Estimated by a model fitted to DFT

Calculations on Au(111) on SnO2(100) (rutile structure) with ML-r2SCAN+rVV10 (remark: this method failed a lab check: a work of adhesion's change between two substrates) yield an interfacial work of separation of 0.8 J/m^2.
With ML-r2SCAN+rVV10, we obtain for P6/mmm YSi2(11-20) on Pnma Ir2Si(001) an interfacial work of separation of 3.4 J/m^2.
Calculations on P63/mmc Hf2S(0001) on Pnma TiB(001) with ML-r2SCAN+rVV10 yield an interfacial work of separation of 5 J/m^2.
With ML-r2SCAN+rVV10, we obtain for R-3 Ba2BiSbO6(01-12) on R-3m RbSmO2(0001) an interfacial work of separation of 0.8 J/m^2.
With ML-r2SCAN+rVV10, we obtain for Fd-3m Gd2Ti2O7(110) on Pm-3m TlBr(110) an interfacial work of separation of 0.5 J/m^2.
With ML-r2SCAN+rVV10, we obtain for P4/mmm NbIr(100) on Pnma PtGe(001) an interfacial work of separation of 3.7 J/m^2.
Calculations on Cmcm CaAg(010) on P6_222 NbSi2(10-10) with ML-r2SCAN+rVV10 yield an interfacial work of separation of 2.1 J/m^2.
Calculations on P6/mmm LaCu2(10-11) on Pm-3m RuAl(110) with ML-r2SCAN+rVV10 yield an interfacial work of separation of 3 J/m^2.
Calculations on P213 CoSi(100) on I-4 BAsO4(100) with ML-r2SCAN+rVV10 (remark: this method failed a lab check: work of separation) yield an interfacial work of separation of 0.6 J/m^2.
Calculations on Pm-3m BaMoO3(100) on R-3m CaCN2(01-12) with ML-r2SCAN+rVV10 (remark: this method failed a lab check: work of separation) yield an interfacial work of separation of 1.2 J/m^2.
With ML-r2SCAN+rVV10, we obtain for P4_2/mnm Ti2N(210) on Fd-3m Ge(110) (remark: this method failed a lab check: work of separation) an interfacial work of separation of 2.9 J/m^2.
With ML-r2SCAN+rVV10, we obtain for Pnma Co2Si(101) on R-3m KNdTe2(10-14) (remark: this method failed a lab check: work of separation) an interfacial work of separation of 1.5 J/m^2.
Calculations on I4_1md TaP(001) on P4/nmm TaMoN(001) with ML-r2SCAN+rVV10 yield an interfacial work of separation of 3.1 J/m^2.
Calculations on P6_3/mmc AlTi4N3(0001) on Cmc2_1 Cs2S3(110) with ML-r2SCAN+rVV10 (remark: this method failed a lab check: work of separation) yield an interfacial work of separation of 1.5 J/m^2.
Calculations on P-1 HfZrO4(001) [baddeleyite (001)] on Pnma Cs2S(100) with ML-r2SCAN+rVV10 yield an interfacial work of separation of 0.5 J/m^2.
With ML-r2SCAN+rVV10, we obtain for P6_3/mcm Ti5Si3(0001) on P6_3mc ZnS(10-10) [4H polytype] (remark: this method failed a lab check: work of separation) an interfacial work of separation of 1.8 J/m^2.
With ML-r2SCAN+rVV10, we obtain for Ti2N(111) (anti-rutile structure) covered by Al(111) (remark: this method has passed no lab check, and failed one on pairs that react) an interfacial work of separation of 2.4 J/m^2.
With ML-r2SCAN+rVV10, we obtain for P6_3/mmc Zr(10-10) on I4/mmm Ca2ZnN2(110) (remark: this method failed a lab check: work of separation) an interfacial work of separation of 2.5 J/m^2.
With ML-r2SCAN+rVV10, we obtain for OsB2(210) (ruthenium diboride structure) covered by Ru(0001) (remark: this method has passed no lab check, and failed one on pairs that react) an interfacial work of separation of 4.3 J/m^2.
With ML-r2SCAN+rVV10, we obtain for P6_3/mmc Nb2GaC(10-10) on R-3m Y2C(0001) an interfacial work of separation of 1.8 J/m^2.
Calculations on Fm-3m Pt(100) on R-3m B13C2(01-12) with ML-r2SCAN+rVV10 yield an interfacial work of separation of 5 J/m^2.
Calculations on I4/mmm SrGa4(112) on Im-3 IrAs3(100) with ML-r2SCAN+rVV10 (remark: this method failed a lab check: work of separation) yield an interfacial work of separation of 1.5 J/m^2.
Calculations on P4/mmm MnGa(001) on P-3m1 Ni2In3(01-11) with ML-r2SCAN+rVV10 yield an interfacial work of separation of 2.6 J/m^2.
Calculations on Pm-3m TmAu(110) on Im-3m Cr(110) with ML-r2SCAN+rVV10 yield an interfacial work of separation of 2.9 J/m^2.
With ML-r2SCAN+rVV10, we obtain for Fm-3m TaN(100) on R3m GeTe(11-20) (remark: this method failed a lab check: work of separation) an interfacial work of separation of 1.2 J/m^2.
With ML-r2SCAN+rVV10, we obtain for Cu(111) on LaInO3(001) (orthorhombic perovskite structure) (remark: this method failed a lab check: a work of adhesion's change between two substrates) an interfacial work of separation of 1.3 J/m^2.
With ML-r2SCAN+rVV10, we obtain for Fm-3m Ca(110) on Pm-3m NiAl(110) an interfacial work of separation of 1.8 J/m^2.
With ML-r2SCAN+rVV10, we obtain for Pnnm OsAs2(010) on P-3m1 SrMg2N2(0001) an interfacial work of separation of 0.9 J/m^2.
Calculations on P6_3/mmc Er(0001) on P6_3/mmc Hf2S(0001) with ML-r2SCAN+rVV10 yield an interfacial work of separation of 3.4 J/m^2.
With ML-r2SCAN+rVV10, we obtain for P4_2/nmc HfO2(001) on R-3m NaInS2(10-14) an interfacial work of separation of 0.4 J/m^2.
Calculations on P6_3mc GaN(10-10) on F-43m CdSe(110) with ML-r2SCAN+rVV10 yield an interfacial work of separation of 0.7 J/m^2.
Calculations on P-62m Pd2Si(0001) on R-3m Sb2Te3(0001) with ML-r2SCAN+rVV10 (remark: this method failed a lab check: work of separation) yield an interfacial work of separation of 1 J/m^2.